# Predictions of a model fitted to DFT

At the ML-r²SCAN level, BaZn$_{3}$O$_{4}$ in No. 111 shows a vibrational free energy at 1000 K of -293 meV/atom. According to ML-r²SCAN, Ag$_{3}$Pd$_{11}$ in No. 8 has a vibrational free energy at 1000 K of -446 meV/atom.